Machine-learning estimates, not calculations

We ran ML-r2SCAN+rVV10 on rhombohedral CaPdF6(11-20) on trigonal CaMg2As2(0001) and found that its interface separation energy is 2.64 J/m2.
When orthorhombic lanthanum yttrium oxide (001) on perovskite SrBiO3(010) is calculated with ML-r2SCAN+rVV10, the interface separation energy is 2.11 J/m2.
When P63/mmc Ti2AlC(0001) on P63/mmc Re(10-10) is calculated with ML-r2SCAN+rVV10, the interface separation energy is 5.54 J/m2.
We ran ML-r2SCAN+rVV10 on tetragonal tantalum phosphide (001) on antifluorite sodium oxide (111) (remark: this method failed a lab check: work of separation) and found that its interface separation energy is 1.7 J/m2.
We ran ML-r2SCAN+rVV10 on niobium(110) on rhodium silicide (001) (remark: this method has passed no lab check, and failed one on pairs that react) and found that its work of interfacial separation per unit area is 3.86 J/m2.
When Fd-3m YPt2(100) on I41/amd TiO2(112) is calculated with ML-r2SCAN+rVV10 (remark: this method failed a lab check: work of separation), the interface separation energy is 2.24 J/m2.
When lead(001) on Nb-ended Nb2AlC(0001) is calculated with ML-r2SCAN+rVV10 (remark: this method has passed no lab check, and failed one on pairs that react), the work of interfacial separation per unit area is 2.57 J/m2.
We ran ML-r2SCAN+rVV10 on hexagonal palladium silicide (0001) on cubic cesium hexafluorogermanate (111) (remark: this method failed a lab check: work of separation) and found that its interface separation energy is 0.36 J/m2.
We ran ML-r2SCAN+rVV10 on MAX-phase V2GaC(0001) on hexagonal titanium(10-11) and found that its interface separation energy is 4.85 J/m2.
We ran ML-r2SCAN+rVV10 on hexagonal Ti2AlC(0001) on body-centered tetragonal indium(110) and found that its interface separation energy is 2.96 J/m2.
When tetragonal dihafnium silicide (101) on cubic vanadium dihydride (111) is calculated with ML-r2SCAN+rVV10, the interface separation energy is 2.72 J/m2.
We ran ML-r2SCAN+rVV10 on monoclinic hafnium tritelluride (001) on orthorhombic BaB2Se6(001) (remark: this method failed a lab check: work of separation) and found that its interface separation energy is 0.28 J/m2.
When bcc tungsten(100) on trigonal IrGe4(0001) is calculated with ML-r2SCAN+rVV10, the interface separation energy is 4.52 J/m2.
When gold(111) on tantalum(V) nitride (110) is calculated with ML-r2SCAN+rVV10 (remark: this method failed its lab check), the work of interfacial separation per unit area is 0.97 J/m2.
We ran ML-r2SCAN+rVV10 on Fd-3m ZnAl2O4(100) on Fd-3m Si(100) and found that its interface separation energy is 2.63 J/m2.
We ran ML-r2SCAN+rVV10 on Fm-3m Pt(100) on Pm-3m CsAu(110) (remark: this method failed a lab check: work of separation) and found that its interface separation energy is 1.67 J/m2.
We ran ML-r2SCAN+rVV10 on fcc silver(100) on hexagonal aluminum diboride (10-12) and found that its interface separation energy is 1.98 J/m2.
We ran ML-r2SCAN+rVV10 on CsCl-type YbPd(110) on hexagonal cadmium sulfide (11-20) (remark: this method failed a lab check: work of separation) and found that its interface separation energy is 1.51 J/m2.
When P21/m NbSe3(001) on Fm-3m RbCl(100) is calculated with ML-r2SCAN+rVV10 (remark: this method failed a lab check: work of separation), the interface separation energy is 0.23 J/m2.
We ran ML-r2SCAN+rVV10 on Pm-3m Mg3NF3(100) on C2/c Ba2ZnO3(001) and found that its interface separation energy is 0.99 J/m2.
We ran ML-r2SCAN+rVV10 on hexagonal YCu5(10-10) on orthorhombic copper cadmium germanium sulfide (010) (remark: this method failed a lab check: work of separation) and found that its interface separation energy is 1.94 J/m2.
We ran ML-r2SCAN+rVV10 on body-centered tetragonal indium(001) on 4H-CdBr2(0001) (remark: this method failed a lab check: work of separation) and found that its interface separation energy is 0.25 J/m2.
When orthorhombic scandium monosilicide (010) on tetragonal dizirconium silicide (101) is calculated with ML-r2SCAN+rVV10, the interface separation energy is 2.29 J/m2.
When hexagonal niobium diselenide (0001) on zircon-type tantalum borate (110) is calculated with ML-r2SCAN+rVV10 (remark: this method failed a lab check: work of separation), the interface separation energy is 0.25 J/m2.